Estimated by a model fitted to DFT

crystal; functional; work of separation [J/m^2]
BaAg₅(10-10)/Y₃Ge₅(010) interface; surrogate r²SCAN+rVV10; 1.5